Estimated by a model fitted to DFT

ML-predicted HSE06 predicts that the As_C-Ti_Si pair in 4H-SiC has a binding energy (positive if they attract) (between neutral defects) of 1.26 eV.

estimated HSE06 gives the Mn_i defect and Te on the As sublattice on neighbouring sites in zinc-blende GaAs a reaction energy gain for Te_As(+1) + Mn_i(0) + e⁻ → Te_As–Mn_i(0) of 0.08 eV.

estimated HSE06 predicts that Hf on In's site next to Te on O's site in bixbyite In2O3 has a neutral binding energy of 0 eV.

estimated HSE06 predicts that As at a N site paired with interstitial F in wurtzite GaN has an energy gain upon As_N(+1) + F_i(+1) → As_N–F_i(+2) of 1.42 eV.